{"formula": "Ba2Te3O10", "sg": "C2/m", "case": "at 300 K", "xc": "ML-r2SCAN", "isotopically pure lattice thermal conductivity [W/(m K)]": 1.46}
{"formula": "PdSi2", "sg": "Fm-3m", "case": "Si and Pd on each other's sites, charge: 0", "xc": "ML-r2SCAN", "formation energy of a pair of neighbouring anti-site defects [eV]": 1.40}